crystal & functional & remark & V$_{th}$ shift [V] \\
\hline
amorphous SiO$_2$/HfO$_2$ with a mixed-oxide dipole layer (75% Gd, 25% W) & ML-r²SCAN & a learned potential made the glass; this method failed a lab check; the HfO2 is largely crystalline & -0.310 \\